* LaAl₀.₂₅Sc₀.₇₅O₃–SrSnO₃ heterointerface (substrate: KTaO₃(001)): an ML model of a dielectric-dependent hybrid with spin–orbit coupling (remark: this method failed a lab check) valence band offset E_v(LaAl₀.₂₅Sc₀.₇₅O₃) − E_v(SrSnO₃) 0.74 eV
* β-Al₀.₇₅Ga₁.₂₅O₃–β-Al₁.₂₅In₀.₂₅Ga₀.₅O₃ heterointerface (substrate: β-Al₁.₂₅In₀.₅Ga₀.₂₅O₃(001)): an ML model of a dielectric-dependent hybrid with spin–orbit coupling (remark: this method failed a lab check) valence band offset E_v(β-Al₀.₇₅Ga₁.₂₅O₃) − E_v(β-Al₁.₂₅In₀.₂₅Ga₀.₅O₃) 0.19 eV
* CaZr₀.₇₅Ti₀.₂₅O₃–PbGeO₃ heterointerface (substrate: K₀.₅Ag₀.₅NbO₃(001)): an ML model of a dielectric-dependent hybrid with spin–orbit coupling (remark: this method failed a lab check) valence band offset E_v(CaZr₀.₇₅Ti₀.₂₅O₃) − E_v(PbGeO₃) -1.05 eV
* PbSnO₃–Sr₀.₅Pb₀.₅Hf₀.₅Ti₀.₅O₃ heterointerface (substrate: CaZrO₃(001)): an ML model of a dielectric-dependent hybrid with spin–orbit coupling (remark: this method failed a lab check) valence band offset E_v(PbSnO₃) − E_v(Sr₀.₅Pb₀.₅Hf₀.₅Ti₀.₅O₃) -0.34 eV
* LaScO₃–Y₀.₅Bi₀.₅ScO₃ heterointerface (substrate: PbSnO₃(001)): an ML model of a dielectric-dependent hybrid with spin–orbit coupling (remark: this method failed a lab check) valence band offset E_v(LaScO₃) − E_v(Y₀.₅Bi₀.₅ScO₃) -0.83 eV
* PbSnO₃–PbTiO₃ heterointerface (substrate: LaAl₀.₅Ga₀.₅O₃(001)): an ML model of a dielectric-dependent hybrid with spin–orbit coupling (remark: this method failed a lab check) valence band offset E_v(PbSnO₃) − E_v(PbTiO₃) -0.59 eV
* YInO₃–NaNbO₃ heterointerface (substrate: LSAT(001)): an ML model of a dielectric-dependent hybrid with spin–orbit coupling (remark: this method failed a lab check) valence band offset E_v(YInO₃) − E_v(NaNbO₃) 0.43 eV
* β-Al0.25In0.25Ga1.5O3/β-Al0.5In0.5GaO3 on β-Al0.25Ga1.75O3(001): an ML model of a dielectric-dependent hybrid with spin–orbit coupling (remark: this method failed a lab check) valence band offset E_v(β-Al₀.₂₅In₀.₂₅Ga₁.₅O₃) − E_v(β-Al₀.₅In₀.₅GaO₃) -0.22 eV
* β-AlIn₀.₂₅Ga₀.₇₅O₃–β-AlGaO₃ heterointerface (substrate: β-Ga₂O₃(001)): an ML model of a dielectric-dependent hybrid with spin–orbit coupling (remark: this method failed a lab check) valence band offset E_v(β-AlIn₀.₂₅Ga₀.₇₅O₃) − E_v(β-AlGaO₃) -0.03 eV
* Y₀.₅Bi₀.₅ScO₃–BiGa₀.₂₅Sc₀.₇₅O₃ heterointerface (substrate: KTaO₃(001)): an ML model of a dielectric-dependent hybrid with spin–orbit coupling (remark: this method failed a lab check) valence band offset E_v(Y₀.₅Bi₀.₅ScO₃) − E_v(BiGa₀.₂₅Sc₀.₇₅O₃) 0.03 eV
* β-Al₀.₂₅In₀.₂₅Ga₁.₅O₃–β-Al₁.₅Ga₀.₅O₃ heterointerface (substrate: β-Al₁.₅Ga₀.₅O₃(2̄01)): an ML model of a dielectric-dependent hybrid with spin–orbit coupling (remark: this method failed a lab check) valence band offset E_v(β-Al₀.₂₅In₀.₂₅Ga₁.₅O₃) − E_v(β-Al₁.₅Ga₀.₅O₃) 0.60 eV
* AgNbO₃–PbZrO₃ heterointerface (substrate: YLuO₃(001)): an ML model of a dielectric-dependent hybrid with spin–orbit coupling (remark: this method failed a lab check) valence band offset E_v(AgNbO₃) − E_v(PbZrO₃) -0.02 eV
* LaScO₃–BaZr₀.₅Sn₀.₅O₃ heterointerface (substrate: PbHfO₃(001)): an ML model of a dielectric-dependent hybrid with spin–orbit coupling (remark: this method failed a lab check) valence band offset E_v(LaScO₃) − E_v(BaZr₀.₅Sn₀.₅O₃) 0.50 eV
* SrGeO3/Ba0.5Ca0.5TiO3 on KNbO3(001): an ML model of a dielectric-dependent hybrid with spin–orbit coupling (remark: this method failed a lab check) valence band offset E_v(SrGeO₃) − E_v(Ba₀.₅Ca₀.₅TiO₃) -0.03 eV
* β-Al₁.₂₅Ga₀.₇₅O₃–β-Al₀.₅In₀.₅GaO₃ heterointerface (substrate: β-Ga₂O₃(010)): an ML model of a dielectric-dependent hybrid with spin–orbit coupling (remark: this method failed a lab check) valence band offset E_v(β-Al₁.₂₅Ga₀.₇₅O₃) − E_v(β-Al₀.₅In₀.₅GaO₃) -0.27 eV
* PbTiO₃–LaAl₀.₅Sc₀.₅O₃ heterointerface (substrate: PrScO₃(001)): an ML model of a dielectric-dependent hybrid with spin–orbit coupling (remark: this method failed a lab check) valence band offset E_v(PbTiO₃) − E_v(LaAl₀.₅Sc₀.₅O₃) 1.16 eV